Surrogate-model predictions

With estimated r2SCAN+rVV10, we obtain for yttrium monosilicide (111) grown on Y3Ge5(011) an ideal work of separation of 2.07 J/m^2.

With estimated r2SCAN+rVV10, we obtain for Fd-3m Ge(111) on R-3m UO2F2(0001) an ideal work of separation of 0.96 J/m^2.